crystal & symmetry & system & functional & remark & (+1/0) defect level above the top of the valence band [eV] \\
\hline
MgHgCd2Se4 & I-42m & interstitial H & ML-DFT-HSE06 & further charges may be stable & 1.61 \\
promethium scandium telluride PmScTe$_3$ & Pnma & Al on the Sc site & ML-DFT-HSE06 & further charges may be stable; 4f levels left out & 0.01 \\
Cd1 In4 P4 Se1 & R3m & Sn on the In site & ML-r²SCAN+rVV10 with HSE06 band edges & further charges may be stable & 1.25 \\
Si & Fd$\bar{3}$m & substitutional Al & ML-r²SCAN with HSE06 band edges & further charges may be stable & 0.01 \\